Machine-learning estimates, not calculations

Compound  Functional  Remark  Work of separation W_sep [J/m2]
P-62m Pd2Ge(11-21) on P63/mmc Zr2InN(0001)  ML-predicted r²SCAN+rVV10  -  3.95
P42/mnm TaO2(100) on Fm-3m Cs2PbCl6(111)  ML-predicted r²SCAN+rVV10  this method failed a lab check: work of separation  0.28
Zr (0001) on top of Mo2N (100) (anti-anatase structure)  ML-predicted r²SCAN+rVV10  this method has passed no lab check, and failed one on pairs that react  4.49
P-4m2 CdZnTe2 (100) [zincblende (110)] on F-43m CuI (100)  ML-predicted r²SCAN+rVV10  -  0.31